Machine-learning estimates, not calculations

Ta(110) in contact with α-cristobalite-type SiO2(001) was studied in surrogate r2SCAN+rVV10 (remark: this method failed a lab check: a work of adhesion's change between two substrates), where its W_sep equals 3 J/m². Within surrogate r2SCAN+rVV10, W(100) (Pm-3n)/orthorhombic GdAlO3(100) (remark: this method failed a lab check: work of separation) is found to have a W_sep of 2.3 J/m². tetragonal In(001)/tetragonal La2O2Te(103) was studied in surrogate r2SCAN+rVV10 (remark: this method failed a lab check: work of separation), where its W_sep equals 0.6 J/m². tetragonal Nb5Si3(101)/cubic Rb2Se(111) was studied in surrogate r2SCAN+rVV10 (remark: this method failed a lab check: work of separation), where its W_sep equals 0.8 J/m².